Estimates from a network trained on simulations (not simulated directly).

NiNd4SiO9 (P-1), (100) surface by ML-r²SCAN+U (remark: 4f levels left out) => ionisation energy 5.06 eV
C8H20Cl4MoO2 (P21/c), (100) surface by ML-r²SCAN => ionisation energy 4.67 eV
Fe<sub>3</sub>Li<sub>3</sub>O<sub>18</sub>Pt<sub>4</sub>Si<sub>2</sub> (C2/c), (10-1)-oriented surface by ML-r²SCAN => ionisation energy 5.70 eV
Bi<sub>6</sub>CeO<sub>17</sub>ScSiV (C2/m), (112)-oriented surface by ML-r²SCAN => ionisation energy 6.04 eV